Cs3BS3 in Pmn21, no. 31 was studied in ML-r²SCAN+rVV10, where its electron density-of-states effective mass equals 2.55 mₑ.
Within ML-DFT (r2SCAN), Sr2LaSbO6 in Pc is found to have a wavenumber ν̃ of the most intense IR line of 376 cm-1.
Rb2ZnSi2O6 in C2221, no. 20 was studied in ML-DFT (r2SCAN), where its energy distance from the lowest conduction band to the next equals 1.68 eV.
Within ML-DFT (r2SCAN), Rh3MgB in R-3m, no. 166 is found to have an atomic volume of 13.4 Å^3/atom.
Within ML-r²SCAN+rVV10, the Ti-terminated Ti2AlC(0001) (211 MAX structure)–Sb(0001) interface (remark: this method failed a lab check) is found to have a wetting angle θ of 0 deg.
Y16Mg3Pd4Al in R3m, no. 160 was studied in ML-DFT (r2SCAN), where its electronic DOS g(EF) equals 0.95 per eV per atom.
Within ML-r²SCAN + spin-orbit coupling, ordered TcSe1.5S0.5 in P-1, no. 2 is found to have an electronic band gap at the r2SCAN+SOC level of 0.56 eV.
CaO2 in I4/mcm, no. 140 (temperature: 300 K) was studied in ML-DFT (r2SCAN), where its lattice thermal conductivity along the c axis equals 10.9 W m⁻¹ K⁻¹.